Estimated by a model fitted to DFT

With estimated r2SCAN+rVV10, we obtain for the Ti(0001) (P63/mmc)/LiO(10-10) (P63/mmc) interface (remark: this method failed a lab check: work of separation) a work of interfacial separation of 6.22 J/m2. Calculations on Cmcm CrB(010) on Pm-3m SrZrO3(110) with estimated r2SCAN+rVV10 (remark: this method failed a lab check: work of separation) yield a work of interfacial separation of 1.99 J/m2. Calculations on P6/mmm SrPd5(0001) on Cmcm Al2TiO5(010) with estimated r2SCAN+rVV10 (remark: this method failed a lab check: work of separation) yield a work of interfacial separation of 1.22 J/m2. Calculations on the V3Sb(110) (Pm-3n)/SiO2(100) (P41212) interface with estimated r2SCAN+rVV10 (remark: this method failed a lab check: work of separation) yield a work of interfacial separation of 3.56 J/m2. With estimated r2SCAN+rVV10, we obtain for the Nb4O5(201) (P42/nmc)/CaO2(001) (I4/mmm) interface (remark: this method failed a lab check: work of separation) a work of interfacial separation of 3.76 J/m2. Calculations on the NiSb(10-10) (P63/mmc)/YIr2(110) (Fd-3m) interface with estimated r2SCAN+rVV10 yield a work of interfacial separation of 2.83 J/m2. With estimated r2SCAN+rVV10, we obtain for the SrZrO3(110) (Pm-3m)/PtP2(110) (Pa-3) interface a work of interfacial separation of 1.42 J/m2. With estimated r2SCAN+rVV10, we obtain for Zn(0001) on TiSi2(111) (C54 type) (remark: this method has passed no lab check, and failed one on pairs that react) a work of separation (WoS) of 1.41 J/m2.